# Neural-network predictions for known or invented materials (not calculations)

[ML-HSE06] BaSr6ZnRu2N9 (space group P1, No. 1): predicted E_g = 0.97 eV
[ML-r²SCAN and r²SCAN+rVV10] CaY2Te4 (space group Fd-3m, No. 227): ε_inf = 6.06
[ML-GGA-PBEsol] ordered ScSe0.25S0.75 (space group Cmmm, No. 65): formation energy = -1.94 eV atom⁻¹
[ML-HSE06] Ag2GeO3 (space group P2_12_12_1, No. 19), point defect F(O) (remark: further charges may be stable): charge-state transition level (1+/0) referenced to the VBM = 1.25 eV
[ML-r²SCAN] ordered K1.5Rb4.5Zn2CuSn3 (space group Pm, No. 6): electron band mass = 1.04 m_0
[ML-r²SCAN] Sr2Pb2AmLi3O8 (space group P2_1/c, No. 14): predicted E_g = 0.52 eV
[ML-r²SCAN with hybrid band edges] InAs–a-Tb2O3 interface (remark: a learned potential made the glass; this method failed a lab check; 4f levels left out): electron barrier from InAs into Tb2O3 = 2.95 eV
[ML-r²SCAN] Re2IrO6 (space group P321), (11-21) surface: CH3 adsorption energy (r2SCAN) = -0.50 eV
[ML-r²SCAN] SmAcBe2O5 (space group P21/c): hole mass = 2.29 m_0
[ML-r²SCAN with HSE06 band edges] Ba2RhTaO6 (space group I4/m), Rh on Ta's site (remark: further charges may be stable): charge-state transition level (0/1-) referenced to the VBM = 0.93 eV
[ML-HSE06 + SOC] Ge/In0.1875Al0.3125Ga0.5As heterostructure, (001) orientation, at the in-plane lattice constant of AlAs0.6875Sb0.3125 (remark: this method failed a lab check): electron barrier from Ge into In0.1875Al0.3125Ga0.5As = 0.24 eV
[ML-r²SCAN] amorphous SiO2/HfO2 with an oxide layer of 50% Ge and 50% Pm (remark: a learned potential made the glass; this method failed a lab check; the HfO2 is largely crystalline): V_th shift = -0.292 V
[ML-r²SCAN] a-SiO2/a-HfO2 (oxide layer: 75% B + 25% Mg) (remark: a learned potential made the glass; this method failed a lab check; the HfO2 is largely crystalline): V_th shift = -0.269 V
[ML-r²SCAN+U] Ca3MoF6 (space group P21/c): electron band mass = 0.72 m_0
[ML-PBE0] Rb2Li2SnO4 (space group Pc, No. 7): predicted E_g = 5.17 eV
[ML-r²SCAN] Zr2Ge (space group I4/mcm): formation energy = -0.80 eV atom⁻¹